Estimated by a model fitted to DFT

{"compound": "bixbyite In2O3", "space_group": "No. 206", "system": "P–Sn defect pair (PO–SnIn)", "method": "surrogate hybrid DFT (HSE06)", "pair binding energy (isolated defects minus complex) for P_O[+3] + Sn_In[+1] → (P_O–Sn_In)[+4] [eV]": -0.91}
{"compound": "diamond cubic Si", "space_group": "Fd-3m", "system": "Sb on Si's site next to interstitial Na", "method": "ML-estimated hybrid DFT (HSE06)", "pair binding energy (isolated defects minus complex) for Sb_Si[+1] + Na_i[+1] + 2 e⁻ → (Sb_Si–Na_i)[0] [eV]": -0.05}
{"compound": "m-HfO2", "system": "La–Mn defect pair (LaHf–MnHf)", "method": "ML-predicted hybrid DFT (HSE06)", "pair binding energy (isolated defects minus complex) for La_Hf[−1] + Mn_Hf[−3] → (La_Hf–Mn_Hf)[−4] [eV]": -0.33}
{"compound": "Hf1 O4 Zr1", "space_group": "No. 7", "system": "Si–Zn defect pair (SiHf–ZnHf), ordered arrangement of the alloy atoms", "method": "ML-predicted hybrid DFT (HSE06)", "pair binding energy (isolated defects minus complex) for Fermi level at the host's own trapped hole's level [eV]": 0.71}